# Output of a DFT surrogate for possibly hypothetical materials (not calculations)

Sc3MgO (110) surface in Cmcm | an ML model of the study of adsorption in HSE06 (starting from r²SCAN's structures) | adsorption energy of N by HSE06: -3.05 eV
CuAu(101) on Sr-ended SrHfO3(101) (orthorhombic perovskite structure) | ML-r²SCAN+rVV10 (remark: this method failed a lab check) | work of separation: 0.97 J/m²
NiSi2P3 in Imm2 | ML-DFT (r2SCAN) | phonon-limited resistivity at 300 K: 34.7 μΩ cm
Ti-ended CaTiO3(010) (orthorhombic perovskite structure)–TiN(001) interface | ML-r²SCAN+rVV10 with HSE06 band edges | electron barrier: 0.15 eV
LaAlO3(10−14) (rhombohedral perovskite structure)–K(110) interface | ML-r²SCAN+rVV10 (remark: this method failed a lab check) | work of separation: 0.47 J/m²
Al2Tl7Au7N16 in P63/mcm | ML-r²SCAN+rVV10 | bulk modulus: 117 GPa
V3ZrGe8 in R3m | ML-DFT (r2SCAN) | formation energy: -0.20 eV per atom
glassy SiLaOx (Si:La = 54:46) | ML-DFT (r2SCAN) (remark: a learned potential made the glass) | formation energy: -3.34 eV/atom